Rough figures, taken from calculations and perturbed at random

At the approximate HSE06 level, Ga on Si's site next to interstitial Fe in silicon (remark: at or just beyond a band edge in HSE06) shows a ε(0/-1) above the valence band maximum of 1.33 eV.
At the approximate HSE06 level, B on C's site next to interstitial H in 4H-SiC shows a binding energy in the neutral charge state of 3.24 eV.
According to approximate HSE06, P on Si's site next to P on Si's site in ZrSiO4 (space group I41/amd) (remark: some electrons of P_Si–P_Si(-4) may be the host's own; P_Si–P_Si(-4) may not be converged; some electrons of P_Si(-3) may be the host's own) has an energy lowering upon pairing, P_Si(-3) + P_Si(-1) → P_Si–P_Si(-4) of -0.18 eV.
At the approximate HSE06 level, C on O's site next to F on O's site in ferroelectric orthorhombic HfO2 (remark: the host may rearrange around C_O–F_O(+7); C_O–F_O(+7) may not be converged; the host may rearrange around C_O(+6); C_O(+6) may not be converged) shows an association energy for C_O(+6) + F_O(+1) → C_O–F_O(+7) of -1.49 eV.
At the approximate HSE06 level, an empty Al lattice site as a nearest neighbour of a single O vacancy in α-Al2O3 (remark: v_Al–v_O(+3) can rearrange into a lower defect; the host may rearrange around v_Al–v_O(+3); the host may rearrange around v_Al–v_O(+2)) shows a position of the +3/+2 level above the VBM of 0.31 eV.
At the approximate HSE06 level, Ca replacing an Y atom paired with a vacant O site in cubic Y2O3 (space group Ia-3) shows a transition level above valence band (0/-1) of 4.47 eV.
According to approximate HSE06, the Ge_Ga-Ge_Ga pair in hexagonal GaN has a binding energy at E_F = mid-gap of -0.72 eV.
At the approximate HSE06 level, Zr substituting for Si and Ga occupying one Si site on neighbouring sites in α-quartz SiO2 (space group P3221) shows a E(0/-1) − E_VBM of 1.61 eV.